Output of a DFT surrogate for materials that may not exist (not calculations).

Calculations on orthorhombic TlSmMo₂O₈ [Pbcn] with ML-r²SCAN yield a formation energy of -2.43 eV/atom.
Calculations on tetragonal Pm₂Ni₃OsGe₄ [P-4m2] with ML-r²SCAN yield a formation energy of -0.66 eV/atom.
Calculations on orthorhombic Sc₃Al₄Ge₄ [Immm] with ML-r²SCAN yield a formation energy of -0.43 eV/atom.
With ML-r²SCAN, we obtain for tetragonal Al₂PBr₃ [I-42d] a formation energy of -1.05 eV/atom.
With ML-r²SCAN, we obtain for orthorhombic Tm₃Ni₃Al [Cmcm] a formation energy of -0.54 eV/atom.
Calculations on tetragonal Na₈Sr [I4/mmm] with ML-r²SCAN yield a formation energy of 0.00 eV/atom.
Calculations on orthorhombic CaCd₃O₄ [Pbam] with ML-r²SCAN+U+rVV10 yield a formation energy of -1.79 eV/atom.
Calculations on Ba8CuAg2 [C2/m] with ML-r²SCAN yield a formation energy of -0.05 eV/atom.
Calculations on tetragonal GdSnGe₅P₇ [P4₂/mnm] with ML-r²SCAN yield a formation energy of -0.20 eV/atom.
With ML-r²SCAN, we obtain for orthorhombic TaAl₂B₂ [Cmmm] a formation energy of -0.34 eV/atom.
With ML-r²SCAN, we obtain for tetragonal MgHg₂CdS₄ [I-42m] a formation energy of -0.73 eV/atom.
With ML-r²SCAN, we obtain for orthorhombic Pt₂AlTc₂Si [Cmcm] a formation energy of -0.59 eV/atom.